Estimated by a model fitted to DFT

[ML-HSE06] α-Al2O3 (R-3c), C-on-O substitution next to one Cu atom in an interstitial position: binding energy of the complex formed via C_O(+4) + Cu_i(+3) → C_O–Cu_i(+7) = -2.71 eV
[surrogate HSE06] 3C-SiC (F-43m), Ca on C's site next to Cl on C's site: defect-pair binding energy for Ca_C(0) + Cl_C(+3) → Ca_C–Cl_C(+3) = 0.94 eV